Surrogate-model predictions for materials that may not exist

a film of Ag3AsS4(110) on PbS(100) was studied in ML-r2SCAN+rVV10 with HSE06 band edges, where its valence offset (film less substrate) equals -1.07 eV. a film of Ag4SiO4(110) on Sr3SiO5(101) was studied in ML-r2SCAN+rVV10 with HSE06 band edges, where its valence offset (film less substrate) equals 0.46 eV. P4mm BaTiO3(210) on P4/mmm Ca3BN3(100) was studied in ML-r2SCAN+rVV10 with HSE06 band edges, where its valence offset (film less substrate) equals -2.68 eV. Within ML-r2SCAN+rVV10 with HSE06 band edges, a film of BaTiF6(01-12) on Ba3V2O8(01-12) is found to have a valence offset (film less substrate) of -2.79 eV.